# ML estimates for real and hypothetical materials

Crystal, Symmetry, Theory, Result
cobalt gallium oxide Co4Ga6O13, I-43m, ML-r2SCAN+U, phonon free energy at 100 K 68 meV per atom
lanthanum indium germanide La3InGe3, Imm2, ML-r2SCAN, crystallographic density D_x 6.6 g cm⁻³
La3YTaMn3Ru2, P4mm, ML-r2SCAN, energy of the lowest plasmon mode 12 eV
aluminum oxide AlO, Fm-3m, ML-r2SCAN, E 210 GPa
Ti5Zn5Sn6Pt2 intermetallic, Cmcm, ML-r2SCAN, energy of the lowest plasmon mode 15 eV
P4/mmm TiAl(101)/P6_3/mmc GaS(0001) stack, -, ML-r2SCAN+rVV10, interfacial dipole shift -0.2 eV
barium nickel thulium oxide BaNi2Tm8O15, Cmc2_1, ML-r2SCAN+U shifted to the HSE06 gap, V_d 45
RbBe2H5, C2, ML-r2SCAN, polaronic binding energy of a conduction electron 185 meV